# Output of a DFT surrogate (not calculations)

amorphous SiO2/HfO2 with an oxide layer of 75% Ga and 25% Ti was studied in ML-r2SCAN meta-GGA (remark: a learned potential made the glass; this method failed a lab check; the HfO2 is largely crystalline), where its shift in threshold voltage equals 0.108 V.
ThZn2Si8O20 [I422] was studied in ML-r2SCAN meta-GGA, where its optical dielectric constant equals 2.51.
Within ML-r2SCAN+rVV10, tetragonal NbO2 (100) covered by fluorite CaF2 (110) (remark: this method failed a lab check) is found to have a separation work of 0.78 J/m2.
glassy La-Ti-Si-O (cation ratio La:Ti:Si = 53:32:15) was studied in ML-r2SCAN meta-GGA (remark: a learned potential made the glass), where its formation energy per atom equals -3.39 eV atom⁻¹.
Within ML-r2SCAN meta-GGA, Cu2CaGe8O20 [P-42_1c] is found to have an estimated bandgap of 1.29 eV.
Cu3Au (111) on top of corundum-structured Ga2O3 (0001) was studied in ML-r2SCAN+rVV10 with HSE06 band edges, where its Schottky barrier to the conduction band equals 1.96 eV.
Within ML-r2SCAN meta-GGA, intermetallic V2Ni4Pd3 [P-1] is found to have a plasma energy ħω_p of 2.62 eV.
Within ML-r2SCAN meta-GGA, a (201)-oriented surface of intermetallic SrCa4Ag2 [P2_1/m] is found to have a γ_surf of 0.51 J/m2.
Within ML-r2SCAN meta-GGA, ZnSeO4 [F-43m] is found to have a bulk modulus K of 60 GPa.
Within ML-r2SCAN+rVV10 with HSE06 band edges, B on Fe's site in RbFeNbSe3 [P21/m] (remark: further charges may be stable) is found to have a (0/−1) thermodynamic transition level above the valence band edge of 0.59 eV.
The point defect O_i in Mg3MoO6 (magnesium molybdenum oxide) [R-3] (at the allowed chemical potentials that minimize its formation energy) was studied in ML-r2SCAN with HSE06 band edges (remark: further charges may be stable), where its formation energy ΔEf with the Fermi level at the center of the bandgap equals 2.88 eV.
K2Mg3S4 (potassium magnesium sulfide) [Ibam] was studied in ML-r2SCAN meta-GGA, where its modulus of rigidity (G) equals 15.2 GPa.